Estimated by a model fitted to DFT

Q: What does ML-predicted r²SCAN+rVV10 give for tetragonal VNi3 (101) on cubic SiGe (110) (remark: this method failed a lab check: work of separation)?
A: The work of separation is 4.5 J/m².

Q: What does ML-predicted r²SCAN+rVV10 give for Pm-3m YPt3(100) on I-42m V3S(110)?
A: The work of separation is 3.8 J/m².

Q: What does ML-predicted r²SCAN+rVV10 give for tetragonal W5Si3 (101) on hexagonal ZrB2 (0001)?
A: The work of separation is 4.7 J/m².

Task: estimate the ML-predicted r²SCAN+rVV10 result for cubic Pd3Sn (111) on cubic MgAg (111).
Answer: work of separation 2.4 J/m²

Task: estimate the ML-predicted r²SCAN+rVV10 result for orthorhombic YSi (111) on cubic Rb2S (110) (remark: this method failed a lab check: work of separation).
Answer: work of separation 0.7 J/m²

Task: estimate the ML-predicted r²SCAN+rVV10 result for orthorhombic LaRh (010) on cubic YPt2 (110).
Answer: work of separation 2.7 J/m²

Task: estimate the ML-predicted r²SCAN+rVV10 result for orthorhombic ScGe (001) on tetragonal LaCuOSe (101) (remark: this method failed a lab check: work of separation).
Answer: work of separation 1.8 J/m²

Q: What does ML-predicted r²SCAN+rVV10 give for Fd-3m LaRh2(100) on Pnma Ni3B(011)?
A: The work of separation is 3.6 J/m².

Q: What does ML-predicted r²SCAN+rVV10 give for RuAl (110)/LaPO4 (010) (remark: this method failed a lab check: a work of adhesion's change between two substrates)?
A: The work of separation is 0.7 J/m².

Q: What does ML-predicted r²SCAN+rVV10 give for P3121 IrGe4(0001) on P4/mmm FePt(101)?
A: The work of separation is 2.8 J/m².

Task: estimate the ML-predicted r²SCAN+rVV10 result for orthorhombic TaB (010) on tetragonal InGaSb2 (001) [zincblende (100)] (remark: this method failed a lab check: work of separation).
Answer: work of separation 3.1 J/m²

Q: What does ML-predicted r²SCAN+rVV10 give for cubic ScS (100) on rhombohedral LaAlO3 (01-12) (remark: this method failed a lab check: work of separation)?
A: The work of separation is 1.6 J/m².

Q: What does ML-predicted r²SCAN+rVV10 give for Pm-3m ErMg(110) on Fm-3m ZrB12(110)?
A: The work of separation is 4.2 J/m².

Q: What does ML-predicted r²SCAN+rVV10 give for Au (111)/LaInO3 (100) (remark: this method failed a lab check: a work of adhesion's change between two substrates)?
A: The work of separation is 0.9 J/m².

Task: estimate the ML-predicted r²SCAN+rVV10 result for trigonal Ta2C (01-11) on cubic SrMg (110).
Answer: work of separation 1.9 J/m²

Q: What does ML-predicted r²SCAN+rVV10 give for cubic NiAl (111) on hexagonal Re (0001)?
A: The work of separation is 4.2 J/m².

Task: estimate the ML-predicted r²SCAN+rVV10 result for rhombohedral InF3 (10-14) on rhombohedral GeTe (11-20).
Answer: work of separation 0.7 J/m²

Task: estimate the ML-predicted r²SCAN+rVV10 result for cubic Si (110) on orthorhombic HfGeTe4 (010).
Answer: work of separation 0.8 J/m²

Q: What does ML-predicted r²SCAN+rVV10 give for tetragonal Cr5B3 (112) on trigonal La2O2Se (01-11) (remark: this method failed a lab check: work of separation)?
A: The work of separation is 1.8 J/m².

Q: What does ML-predicted r²SCAN+rVV10 give for P-3m1 Ti2O(0001) on Cmcm V2B3(010)?
A: The work of separation is 5 J/m².

Q: What does ML-predicted r²SCAN+rVV10 give for I4/mmm In(110) on P-3m1 NiTe2(0001)?
A: The work of separation is 0.7 J/m².

Task: estimate the ML-predicted r²SCAN+rVV10 result for P4/mbm Ta3B2(110) on Fd-3m NdPt2(110).
Answer: work of separation 4.4 J/m²

Q: What does ML-predicted r²SCAN+rVV10 give for orthorhombic W2C (101) on rhombohedral RbDyO2 (0001) (remark: this method failed a lab check: work of separation)?
A: The work of separation is 0.6 J/m².

Task: estimate the ML-predicted r²SCAN+rVV10 result for hexagonal PtSn (10-10) on hexagonal Hf (10-11).
Answer: work of separation 3.3 J/m²

Task: estimate the ML-predicted r²SCAN+rVV10 result for tetragonal NbRu (101) on hexagonal Sr3GaN3 (10-11) (remark: this method failed a lab check: work of separation).
Answer: work of separation 1.6 J/m²

Task: estimate the ML-predicted r²SCAN+rVV10 result for cubic TaC (100) on cubic CrN (100) (remark: this method failed a lab check: work of separation).
Answer: work of separation 1.4 J/m²

Task: estimate the ML-predicted r²SCAN+rVV10 result for Pm-3m ZrIr3(111) on P-3m1 HfSe2(0001) (remark: this method failed a lab check: work of separation).
Answer: work of separation 1.4 J/m²

Task: estimate the ML-predicted r²SCAN+rVV10 result for cubic DyH2 (111) on cubic YH2 (111).
Answer: work of separation 1.8 J/m²

Task: estimate the ML-predicted r²SCAN+rVV10 result for cubic GaN (100) on orthorhombic Rb2P3 (111).
Answer: work of separation 1.2 J/m²

Q: What does ML-predicted r²SCAN+rVV10 give for F-43m BN(110) on Pnma ScAlO3(001)?
A: The work of separation is 1.9 J/m².

Task: estimate the ML-predicted r²SCAN+rVV10 result for V (110)/SrO (110) (remark: this method failed a lab check: a work of adhesion's change between two substrates).
Answer: work of separation 2 J/m²

Q: What does ML-predicted r²SCAN+rVV10 give for cubic BaNbO3 (110) on cubic ScAl3 (110)?
A: The work of separation is 2.2 J/m².